Surrogate-model predictions for real and hypothetical materials (not first-principles results):

Calculations on PrCuSn (space group #109) with ML-r²SCAN yield a formation energy per atom of -0.59 eV atom⁻¹.